| compound | space group | case | theory | remark | result |
|---|---|---|---|---|---|
| C4H8Br2O2Zn | P21/c | Br on Zn's site, in the growth that favours it most | ML-r²SCAN with HSE06 band edges | further charges may be stable | ΔH<sub>f</sub> (E<sub>F</sub> = E<sub>VBM</sub> + E<sub>g</sub>/2) 2.11 eV |
| LiFeO<sub>2</sub> | #122 | Fe interstitial (Fe<sub>i</sub>), under the most favorable growth conditions for the defect | ML-r²SCAN with HSE06 band edges | further charges may be stable | ΔH<sub>f</sub> (E<sub>F</sub> = E<sub>VBM</sub> + E<sub>g</sub>/2) 2.24 eV |
| Ga4Cu2Ag2As3Se2N3 | P1 | praseodymium substituting for silver, at the allowed chemical potentials that minimize its formation energy | ML-r²SCAN with HSE06 band edges | further charges may be stable | ΔH<sub>f</sub> (E<sub>F</sub> = E<sub>VBM</sub> + E<sub>g</sub>/2) 3.06 eV |
| ordered Mg<sub>0.25</sub>Hg<sub>0.25</sub>Cd<sub>0.5</sub>Se | #121 | Al on the Mg site (Al<sub>Mg</sub>), under the most favorable growth conditions for the defect | ML-r²SCAN+rVV10 with HSE06 band edges | further charges may be stable | ΔH<sub>f</sub> (E<sub>F</sub> = E<sub>VBM</sub> + E<sub>g</sub>/2) -0.37 eV |
| Zn2SiO4 | Pnma | Eu on Zn's site, in the growth that favours it most | ML-r²SCAN with HSE06 band edges | further charges may be stable | ΔH<sub>f</sub> (E<sub>F</sub> = E<sub>VBM</sub> + E<sub>g</sub>/2) 0.80 eV |
| Zn<sub>3</sub>TeS<sub>2</sub> | #9 | Ce on the Zn site (Ce<sub>Zn</sub>), under the most favorable growth conditions for the defect | ML-r²SCAN with HSE06 band edges | further charges may be stable | ΔH<sub>f</sub> (E<sub>F</sub> = E<sub>VBM</sub> + E<sub>g</sub>/2) 1.54 eV |
| ordered Mg<sub>0.5</sub>Hg<sub>0.5</sub>SnAsP | #1 | Hg-on-Mg antisite (Hg<sub>Mg</sub>), under the most favorable growth conditions for the defect | ML-r²SCAN+rVV10 with HSE06 band edges | further charges may be stable | ΔH<sub>f</sub> (E<sub>F</sub> = E<sub>VBM</sub> + E<sub>g</sub>/2) 0.04 eV |
| LiGa<sub>6</sub>SiBO<sub>12</sub> | #14 | Cr on the Si site (Cr<sub>Si</sub>), under the most favorable growth conditions for the defect | ML-r²SCAN with HSE06 band edges | further charges may be stable | ΔH<sub>f</sub> (E<sub>F</sub> = E<sub>VBM</sub> + E<sub>g</sub>/2) 1.15 eV |
| LaOF | P21/c | C on O's site, in the growth that favours it most | ML-r²SCAN with HSE06 band edges | further charges may be stable | ΔH<sub>f</sub> (E<sub>F</sub> = E<sub>VBM</sub> + E<sub>g</sub>/2) 3.56 eV |
| Sr<sub>3</sub>O<sub>2</sub>(OH)<sub>2</sub> | #166 | Sr-on-H antisite (Sr<sub>H</sub>), under the most favorable growth conditions for the defect | ML-r²SCAN with HSE06 band edges | further charges may be stable | ΔH<sub>f</sub> (E<sub>F</sub> = E<sub>VBM</sub> + E<sub>g</sub>/2) 1.57 eV |
| Ca<sub>3</sub>B<sub>2</sub>N<sub>4</sub> | #58 | S on the N site (S<sub>N</sub>), under the most favorable growth conditions for the defect | ML-r²SCAN with HSE06 band edges | further charges may be stable | ΔH<sub>f</sub> (E<sub>F</sub> = E<sub>VBM</sub> + E<sub>g</sub>/2) 2.56 eV |
| Bi12SiO20 | I23 | B on Bi's site | an ML model of the study of a defect (r²SCAN, against HSE06's band edges) | further charges may be stable | E<sub>form</sub> (mid-gap Fermi level, growth conditions favoring the defect) 2.02 eV |